ML estimates for known or invented materials.

Crystal, Symmetry, Method, Remark, Predicted minimum direct band gap [eV]
RbAg3SeO, C2/m, ML-r²SCAN, -, 0.5
Ac2Zn2SbAsO2, P4mm, ML-r²SCAN, -, 0.4
monoclinic Li3Tl3Zn2CdCl18, #8, ML-r2SCAN+rVV10, -, 2.0
triclinic C14H17ClB2, #2, ML-HSE06, -, 4.4
monoclinic RbPH2Se2, #15, ML-r²SCAN, -, 2.6
monoclinic Mn3Pa2O8, #12, ML-HSE06, -, 3.1
Hf2TiN4, P63/mmc, ML-HSE06, -, 1.4
orthorhombic Ga4CO4, #36, ML-r²SCAN, -, 3.0
monoclinic CsKAgVS4, #15, ML-r²SCAN, -, 1.5
Rb2YPrSe4, P-1, ML-r2SCAN+rVV10, 4f levels left out, 2.6
trigonal RbTlZn2Cl8, #147, ML-r2SCAN+rVV10, -, 2.1
orthorhombic Dy2(CN2)NCl, #65, ML-r2SCAN+rVV10, 4f levels left out, 2.5